Surrogate-model predictions

Compound & Method & Remark & Work of separation [J/m²] \\
\hline
TiSi(110) deposited on BaCeO$_3$(001) & ML-predicted r²SCAN+rVV10 & this method failed a lab check: work of separation & 1.58 \\
P4/mmm MnPt(110) on Fm-3m Cu(110) & ML-predicted r²SCAN+rVV10 & - & 3.15 \\
Ru(10$\bar{1}$0) deposited on ZrIr$_3$(110) & ML-predicted r²SCAN+rVV10 & - & 5.2 \\
La(001)/MnP-structured NiGe(111) & ML-predicted r²SCAN+rVV10 & this method has passed no lab check, and failed one on pairs that react & 2.73 \\